Estimates for ideal, clean interfaces

Fd-3m LiGa(110) on Fd-3m La2Zr2O7(110)
functional: ML-estimated r2SCAN+rVV10
remark: this method failed a lab check: work of separation
work of separation: 0.8 J/m²

orthorhombic LaOS(201) covered by cubic HoTe(100)
functional: ML-estimated r2SCAN+rVV10
remark: this method failed a lab check: work of separation
work of separation: 1.2 J/m²

hexagonal Ru7B3(0001) covered by bcc K(100)
functional: ML-estimated r2SCAN+rVV10
work of separation: 1.5 J/m²

tetragonal ZrAl3(001) covered by hexagonal WB2(0001)
functional: ML-estimated r2SCAN+rVV10
work of separation: 4.6 J/m²

tetragonal Cu2S(101) covered by orthorhombic ScGe(010)
functional: ML-estimated r2SCAN+rVV10
remark: this method failed a lab check: work of separation
work of separation: 1.7 J/m²

c-BN(111)B covered by cubic LaPd3(111)
functional: ML-estimated r2SCAN+rVV10
remark: this method failed a lab check: work of separation
work of separation: 2.9 J/m²

rhombohedral Al4C3(0001) covered by bcc Li(111)
functional: ML-estimated r2SCAN+rVV10
remark: this method failed a lab check: work of separation
work of separation: 1 J/m²

CoAl(110) bonded to anti-rutile-type Ti2N(110)
functional: ML-estimated r2SCAN+rVV10
remark: this method has passed no lab check, and failed one on pairs that react
work of separation: 3.2 J/m²

orthorhombic Nb3B4(001) covered by bcc Mo(110)
functional: ML-estimated r2SCAN+rVV10
work of separation: 4.7 J/m²

MAX-phase Ti2GaN(0001) covered by hexagonal Ti5Si3(10-10)
functional: ML-estimated r2SCAN+rVV10
work of separation: 4.7 J/m²

hexagonal InGaO3(11-20) covered by monoclinic Ga2O3(100)
functional: ML-estimated r2SCAN+rVV10
work of separation: 1 J/m²

Cd(0001) bonded to C40-type TaSi2(10−11)
functional: ML-estimated r2SCAN+rVV10
remark: this method has passed no lab check, and failed one on pairs that react
work of separation: 1.6 J/m²

cubic KNiF3(100) covered by orthorhombic LaRh(010)
functional: ML-estimated r2SCAN+rVV10
remark: this method failed a lab check: work of separation
work of separation: 1.7 J/m²

cubic SrF2(111) covered by B20 PdGa(100)
functional: ML-estimated r2SCAN+rVV10
remark: this method failed a lab check: work of separation
work of separation: 0.4 J/m²

P63/mmc Ti(0001) on I41md TaAs(001)
functional: ML-estimated r2SCAN+rVV10
work of separation: 5 J/m²

orthorhombic CsS(101) covered by zinc-blende ZnTe(110)
functional: ML-estimated r2SCAN+rVV10
work of separation: 0.4 J/m²

P6/mmm NbAu2(11-20) on P63/mmc Tc(0001)
functional: ML-estimated r2SCAN+rVV10
work of separation: 4.4 J/m²

Pm-3m CuAu3(110) on Pm-3m ZrRh3(100)
functional: ML-estimated r2SCAN+rVV10
work of separation: 3.5 J/m²

cubic AlAs(110) covered by Pu2C3-type Y2C3(110)
functional: ML-estimated r2SCAN+rVV10
remark: this method failed a lab check: work of separation
work of separation: 1.7 J/m²

Ni(001) bonded to W5Si3-type W5Si3(101)
functional: ML-estimated r2SCAN+rVV10
remark: this method has passed no lab check, and failed one on pairs that react
work of separation: 4.6 J/m²

hexagonal KSnAs(10-10) covered by rhombohedral MoB2(10-11)
functional: ML-estimated r2SCAN+rVV10
remark: this method failed a lab check: work of separation
work of separation: 1.4 J/m²

hexagonal WC(10-11) covered by cubic ScAl3(111)
functional: ML-estimated r2SCAN+rVV10
work of separation: 3.7 J/m²

orthorhombic NbB(010) covered by cubic LaH2(111)
functional: ML-estimated r2SCAN+rVV10
work of separation: 2.6 J/m²

WC-type ZrTe(10-10) covered by body-centered tetragonal In(001)
functional: ML-estimated r2SCAN+rVV10
work of separation: 0.6 J/m²

rhombohedral MgPdF6(01-12) covered by hexagonal Hf(10-10)
functional: ML-estimated r2SCAN+rVV10
remark: this method failed a lab check: work of separation
work of separation: 7.9 J/m²

Pm-3m CoGa(110) on Pm-3m NdHg(110)
functional: ML-estimated r2SCAN+rVV10
work of separation: 2.4 J/m²

P4/nmm LaCuOS(001) on Fm-3m LiI(100)
functional: ML-estimated r2SCAN+rVV10
work of separation: 0.8 J/m²

I4/mcm Mo5Si3(101) on R-3c IrF3(01-12)
functional: ML-estimated r2SCAN+rVV10
remark: this method failed a lab check: work of separation
work of separation: 2.9 J/m²

Hf(0001) on OsO2(110) (rutile structure)
functional: ML-estimated r2SCAN+rVV10
remark: this method has passed no lab check, and failed one on pairs that react
work of separation: 5.2 J/m²

P63/mcm Hf5Si3(0001) on P63mc CdBr2(0001) [4H polytype]
functional: ML-estimated r2SCAN+rVV10
remark: this method failed a lab check: work of separation
work of separation: 1.2 J/m²

tetragonal TiAlN2(001) [rock salt (100)] covered by L12 CuAu3(111)
functional: ML-estimated r2SCAN+rVV10
work of separation: 2.2 J/m²

cubic GaSb(110) covered by hexagonal TaB2(10-11)
functional: ML-estimated r2SCAN+rVV10
remark: this method failed a lab check: work of separation
work of separation: 1.2 J/m²